Machine-learning estimates, not calculations

Formula; Theory; Remark; Work of separation per unit area [J/m2]
tetragonal CaGeN₂(110) with a cubic cobalt(100) overlayer; estimated r²SCAN+rVV10; this method failed a lab check: work of separation; 2.1
hexagonal holmium(10-10) with an orthorhombic vanadium monoboride (111) overlayer; estimated r²SCAN+rVV10; -; 3.4